Calculated results with some random noise added

{"formula": "4H-SiC", "sg": "P63mc", "case": "vacancy of Si next to interstitial H", "xc": "approximate hybrid DFT (HSE06)", "remark": "v_Si–H_i can rearrange into a lower defect", "(2-/3-) charge transition level above the VBM [eV]": 2.18}